Machine-learning estimates, not calculations

formula & case & method & reaction energy gain for Be_Hf(0) + Be_i(+2) → Be_Hf–Be_i(+2) [eV] \\
\hline
monoclinic HfO2 & Be at an interstitial site next to the Be_Hf substitutional defect & ML-estimated HSE06 & 1.35 \\